ML-estimated Young's modulus [Ti0.8W0.2C] = 480 GPa
ML-estimated Young's modulus [Nb2In0.59Sn0.41C (space group No. 194)] = 270 GPa